1. K2U7O22 (space group Pbam): ML-r2SCANh static dielectric constant 14.2
2. trigonal CuAl3O2N2 (space group P-3m1): ML-r2SCAN static dielectric constant 8.9
3. monoclinic BiB3S6 (space group C2): ML-r2SCANh static dielectric constant 12.7
4. CuCdAlS3 (space group C2221): ML-r2SCAN and r2SCAN+rVV10 static dielectric constant 8.5
5. trigonal Rb2SnF6 (rubidium hexafluorostannate(IV)) (space group P-3m1): ML-r2SCAN static dielectric constant 6.33
6. hexagonal Rb3TaF8 (space group P63mc): ML-r2SCAN static dielectric constant 6.51
7. tetragonal NbV2FeCu5SiO14 (space group P-4): ML-r2SCAN+U and HSE06 static dielectric constant 18.3
8. rhombohedral KRbCd2Br6 (space group R32): ML-r2SCAN static dielectric constant 8.4
9. hexagonal Sm3BeCrS7 (space group P63): ML-r2SCAN static dielectric constant 15.8
10. tetragonal Ca2BaWO6 (space group I4/mcm): ML-r2SCAN+U and HSE06 static dielectric constant 27.5
11. cubic Na4Al3Ti3O12Cl (space group P-43n): ML-r2SCAN static dielectric constant 5.33
12. monoclinic NaLiWO4 (space group C2/m): ML-r2SCAN and r2SCAN+rVV10 static dielectric constant 5.63